{"formula": "(010) Pd₂SnSe₂S surface", "sg": "Cc, monoclinic", "xc": "ML-r2SCAN+rVV10", "surface energy γ [J m-2]": 0.73}
{"formula": "B₂O₃(011̄1)–Pd(001) interface", "xc": "ML-r2SCAN+rVV10 with HSE06 band edges", "Φ_Bn [eV]": 3.62}
{"formula": "(Zr,V)O_x-inserted amorphous SiO₂/HfO₂ (inserted cations: 75% Zr, 25% V)", "xc": "ML-DFT (r2SCAN)", "remark": "a learned potential made the glass; this method failed a lab check; the HfO2 is largely crystalline", "threshold voltage shift [V]": -0.144}
{"formula": "Sn₇IrRh₇Au", "sg": "P6₃/mmc, hexagonal", "xc": "ML-DFT (r2SCAN)", "bulk modulus B_0 [GPa]": 159}
{"formula": "TiSi2B2", "sg": "C2/m", "xc": "ML-DFT (r2SCAN)", "average linear thermal expansion coefficient at 300 K [×10⁻⁶ K⁻¹]": 7.1}
{"formula": "cobalt arsenic sulfide", "sg": "P2₁3, cubic", "xc": "ML-hybrid DFT (HSE06)", "predicted energy gap [eV]": 1.82}
{"formula": "SrZr0.25Ti0.75O3/SrTiO3 on KNbO3(001)", "xc": "an ML model of a dielectric-dependent hybrid+SOC", "remark": "this method failed a lab check", "barrier height for holes going from the first layer to the second layer [eV]": -0.26}
{"formula": "Y₇GaO₁₂", "sg": "C2/c, monoclinic", "xc": "ML-DFT (r2SCAN)", "m_h [m_0]": 5.5}
{"formula": "Li₆MgCu₆Rh₈O₂₂", "sg": "P2₁/c, monoclinic", "xc": "ML-DFT (r2SCAN)", "clamped-ion permittivity ε_∞ computed with the r2SCAN functional": 7.36}
{"formula": "(210) Li₂CuSn surface", "sg": "F4̄3m, cubic", "xc": "ML-DFT (r2SCAN)", "work function Φ [eV]": 3.62}
{"formula": "Pt3Ga5", "sg": "I4/m", "case": "neutral Pt vacancy, Pt-rich", "xc": "ML-DFT (r2SCAN)", "defect formation energy [eV]": 1.38}
{"formula": "Re₂P/Ge(111)", "xc": "ML-r2SCAN with HSE06 band edges", "remark": "this method failed a lab check", "Φ_Bn [eV]": 0.61}
{"formula": "(131) KRb₃In₄Te₆ surface", "sg": "C2/m, monoclinic", "xc": "ML-r2SCAN+rVV10", "surface energy γ [J m-2]": 0.34}
{"formula": "(130) NaPb₂I₅ surface", "sg": "Cmcm, orthorhombic", "xc": "ML-DFT (r2SCAN)", "VBM depth below vacuum [eV]": 6.28}
{"formula": "tetragonal HfSiO₄(110) covered by hexagonal Nb₃Te₄(101̄0)", "xc": "ML-r2SCAN+rVV10", "remark": "this method failed a lab check", "work of separation (WoS) [J m-2]": 0.75}
{"formula": "PbHf₀.₂₅Ti₀.₇₅O₃/SrZrO₃ interface, coherently strained to (001)-oriented KNb₀.₇₅Sb₀.₂₅O₃", "xc": "an ML model of a dielectric-dependent hybrid+SOC", "remark": "this method failed a lab check", "barrier height for electrons going from the first layer to the second layer [eV]": 2.00}
{"formula": "(0001) vanadium(IV) telluride surface", "sg": "P6₂22, hexagonal", "xc": "ML-RPBE", "DFT-RPBE adsorption energy E_ads of N [eV]": 1.04}
{"formula": "P-3m1 MgCl2(0001) on R3c BiFeO3(11-20)", "xc": "ML-r2SCAN+rVV10 with HSE06 band edges", "barrier height for holes going from the film to the substrate [eV]": -1.84}
{"formula": "Ru3B4", "sg": "Pm", "xc": "ML-r2SCAN+rVV10", "predicted energy gap [eV]": 0.00}
{"formula": "P12Pd6Ru3Se4S2", "sg": "P21/c", "case": "(100) surface", "xc": "ML-r2SCAN+rVV10", "VBM depth below vacuum [eV]": 5.54}
{"formula": "(100) Sr₂SiSe₄ surface", "sg": "P2₁, monoclinic", "xc": "ML-r2SCAN+rVV10", "VBM depth below vacuum [eV]": 4.97}
{"formula": "ML WSSe (Se side down) contacted by Cu(100)", "xc": "ML-r2SCAN+rVV10", "rigid work of separation [J m-2]": 0.83}
{"formula": "amorphous Ti0.7Ge0.3O2 on GaN", "xc": "ML-r2SCAN with hybrid band edges", "remark": "a learned potential made the glass; this method failed a lab check", "conduction-band offset ΔE_c (insulator relative to the semiconductor) [eV]": 1.05}
{"formula": "a-In₁₁Ge₈S₈₁", "xc": "ML-r2SCAN+rVV10", "remark": "a learned potential made the glass", "formation energy per atom (E_form) [eV/atom]": -0.16}
{"formula": "Pa₃Pb₃CCl₁₅", "sg": "Pmn2₁, orthorhombic", "xc": "ML-hybrid DFT (HSE06)", "predicted energy gap [eV]": 2.25}
{"formula": "Ca₂BiAlO₆", "sg": "Fm3̄m, cubic", "xc": "ML-GW (G0W0 from HSE06)", "predicted energy gap [eV]": 3.51}
{"formula": "ML MoTe₂ contacted by ZrTe₂", "xc": "ML-r2SCAN+rVV10", "rigid work of separation [J m-2]": 0.27}
{"formula": "β-(Al₀.₇₅In₀.₂₅)₂O₃/β-Ga₂O₃ interface, coherently strained to (010)-oriented β-AlGaO₃", "xc": "an ML model of a dielectric-dependent hybrid+SOC", "remark": "this method failed a lab check", "barrier height for electrons going from the first layer to the second layer [eV]": -0.78}
{"formula": "Y2IrPtAuHg", "sg": "Amm2", "case": "(010) surface", "xc": "ML-DFT (r2SCAN)", "surface energy γ [J m-2]": 1.25}
{"formula": "P42/mnm MgH2(110) on F-43m SiC(110)", "xc": "ML-r2SCAN+rVV10 with HSE06 band edges", "barrier height for holes going from the film to the substrate [eV]": -1.58}
{"formula": "ScPdGa₄", "sg": "Cmcm, orthorhombic", "case": "pair of Ga_Sc and Sc_Ga antisite defects, charge: 0", "xc": "ML-DFT (r2SCAN)", "close anti-site pair energy [eV]": 1.48}
{"formula": "Cu10Ni5As6O30", "sg": "P-1", "xc": "ML-HSEsol", "E_form [eV/atom]": -1.15}